Approximate values: calculated results with some random noise added.

Based on approximate r2SCAN, the transition level above valence band (+1/0) for the Hf_Al-V_Al complex in wurtzite aluminum nitride (P6_3mc) is estimated at about 0.9 eV.
The approximate HSE06 with spin–orbit coupling prediction for the shift of the electron barrier of a substitutional arsenic impurity at the amorphous-Ti0.50Si0.50-on-Si contact (sample 11, atomic plane 2, Si site 1, first shell of 1 Ti and 4 Si) is about -0.3 eV.
The segregation energy (from the interior of In0.25Ga0.75As) for interstitial Cu at the In0.25Ga0.75As/GaAs(001) interface (0.78×10¹⁴ cm⁻²), according to approximate r2SCAN, is about 0.0 eV.
Going by approximate HSE06, the binding energy (positive if they attract) (between neutral defects) for the F_C-V_Si complex in 4H-silicon carbide (remark: v_Si can rearrange into a lower defect) should be 5.7 eV.
If you need the segregation energy (from the interior of GaAs) for interstitial H at the Al0.25Ga0.75As/GaAs(001) interface (0.78×10¹⁴ cm⁻²), approximate r2SCAN gives -0.04 eV.
For Sn substituting for Ga or In at the In0.5Ga0.5P/GaAs(001) interface (1.56×10¹⁴ cm⁻²), approximate r2SCAN gives the segregation energy (from the interior of GaAs) as about -0.12 eV.
Applied to Rh2Si on Si(001), with segregated Te (remark: this method failed its lab check), approximate r2SCAN with HSE06 band edges gives the electron barrier as 0.26 eV.
The approximate HSE06 with spin–orbit coupling hole barrier from the first layer into the second for the interface of InxAl1−xP (x = 0.375) with AlxGa1−xAs (x = 0.4375) on GaAs(001) is -0.56 eV.
If approximate HSE06 is used for the Sc_Hf-Y_Hf complex in polar orthorhombic hafnium oxide (Pca2_1), the resulting metastable transition level above valence band (-1/-2) is 1.2 eV.
